Estimates, from a fitted model

ML-estimated static permittivity
CaGd₂Hf₂O₁₀Ti: 35.2
SrCo(TiO3)2: 54
PrBO3: 14.0
I-42d AuLiS₂: 14.4
GaGe₂NdSe₇: 12.9
Ba0.38OSr0.62: 23.1
CDyO₆Ta: 18.1
Ca₂EuNbO₆: 27.4
Cs₀.₆K₀.₄Br: 5.6
SmReO3: 18.3
Ba2MnO4: 17.1
GdNbGeO6: 20.1
Ti2Ga2O7: 16.3
Y₀.₂₇Yb₀.₇₃PO₄: 9.4
BaBrCl: 8.0
CaCu₃O₁₂Sn₄: 18.1
C2 CaZrTi2O7: 45.6
ZnHgO2: 9.3
BrPd: 9.9
Br₄K₂Sn: 12.9
Ba₁.₇₅Sr₀.₂₅InNbMo₀.₀₂O₆.₀₆: 32.0
BaO₅PbSi: 15.1
Nb₂O₁₅P₂Sr₅: 13.0
Mg₂O₆TaYb: 18.2
Br₁₇Si₂Tb₃: 5.8
Pnma CaFe₂O₈Si₂: 10.5
Bi0.2Sb0.8NbCu0.007V0.006O4.022: 67
ClOSc: 9.4
Br₃F₅S₂Yb₂: 7.1
Ca₃Mn₀.₈₅Ru₁.₁₅O₇: 17.8
Sr1.9Ca0.1YTaCe0.016O6.032: 25.3
Tc2NiSeO11: 6.7